Estimates, from a fitted model

Columns: ML-estimated Debye θ [kelvins]; ML-estimated atomic volume Ω [Å³ per atom]; ML-estimated thermal conductivity κ [W/(m K)]; ML-estimated bulk modulus B [GPa]; ML-estimated enthalpy of formation [eV per atom]
SPd2Sn | 207 17.66 14 100 -0.54
ZrCGe | 500 14.63 20 160 -0.67
Zn2AlTa | 398 15.19 49 140 -0.25
CrSi2Se | 404 16.31 5.5 80 -0.35
Eu0.96Ca0.04 | 119 47.3 1.2 12 -0.07